Neural-network predictions for real and hypothetical materials.

Zr2Er5CaS10 [P63/mmc, hexagonal], (0001) surface plane by an ML model of the study of adsorption in HSE06+D4 (starting from r2SCAN's structures) → HSE06-D4 adsorption energy of H2O -1.38 eV
Hf2Ni3Ti [P-3m1, trigonal] by ML-r2SCAN → predicted energy gap 0.00 eV
P42/n Hf3Ge(100) on P4/nmm BiOCl(001) by ML-r2SCAN+rVV10 with HSE06 band edges (remark: this method failed a lab check) → n-SBH -0.10 eV
magnesium silicon nitride [Pmc21, orthorhombic] by ML-r2SCAN → static dielectric constant 8.1
monolayer WS2 on Os(10-10) by ML-r2SCAN+rVV10 with HSE06 band edges (remark: this method failed a lab check) → n-SBH 0.86 eV
Cu2Ni2Nb [Cmcm, orthorhombic] by ML-r2SCAN → free-carrier plasma frequency 3.54 eV
Ca2O2Cl2 [P-3m1, trigonal], at 300 K by ML-r2SCAN+rVV10 → isotopically pure lattice thermal conductivity 5.9 W/(m·K)
SrTe2 [I4/mcm, tetragonal] by ML-r2SCAN → r2SCAN-BTE orientationally averaged lattice thermal conductivity at 300 K in the isotopically pure limit 1.87 W/(m·K)
silver pyrovanadate [P-3m1, trigonal] by ML-r2SCAN (remark: without LO-TO splitting) → top zone-centre optical mode 882 cm-1
Ag2Sr3P4O14 [P-1, triclinic] by ML-r2SCAN+U and HSE06 → static dielectric constant 8.9
Ta4SrO11 [P6322, hexagonal], neutral vacant Sr site, Sr-rich by ML-r2SCAN → ΔE_f 11.36 eV
Pt7Cu on Si(001), with segregated Te by ML-r2SCAN → energy per unit interface area -2.28 J/m²
ThO2 (110)/La2Si2O7 (001) stack by ML-r2SCAN+rVV10 with HSE06 band edges → VBO (ThO2 relative to La2Si2O7) 0.41 eV
Ac2Sr29O32 [C2/m, monoclinic], neutral vacant Ac site, Ac-rich by ML-r2SCAN → ΔE_f 10.98 eV
PdAs2/InAs (100) by ML-r2SCAN → energy per unit interface area 0.90 J/m²
ZnSiAs2 (110)/MgTiO3 (10-14) stack by ML-r2SCAN+rVV10 with HSE06 band edges → VBO (ZnSiAs2 relative to MgTiO3) 3.92 eV
InSiTe3 bilayer by ML-r2SCAN+rVV10 (remark: this method failed a lab check) → separation work 0.260 J/m²
La5Ga6Ag6I12 [I4/mcm] by ML-r2SCAN+rVV10 → predicted energy gap 0.00 eV
Ta-Al-Si-O glass (cation ratio Ta:Al:Si = 77:16:7) by ML-r2SCAN with HSE06's shift (remark: a learned potential made the glass; this method failed a lab check) → predicted optical band gap (Tauc) 4.77 eV
zinc silicon arsenide [I-42d, tetragonal], substitutional Al on the Si site by an ML model of the study of a defect (r2SCAN, against HSE06's band edges) (remark: further charges may be stable) → energy of formation of the defect with the Fermi energy at the gap centre, in the growth limit that favours it -0.33 eV
RhSn/ZnO (10-10) by ML-r2SCAN with HSE06 band edges (remark: this method failed a lab check) → n-SBH 0.05 eV
DyScMn [P4/nmm], (001) surface by ML-r2SCAN+rVV10 → electron work function 3.03 eV
V3TiO8 [P1, triclinic] by ML-r2SCAN → electron band mass 4.1 mₑ
V2SnSeO6 [P-1] by ML-r2SCAN+U → hole effective mass m_h* 3.8 mₑ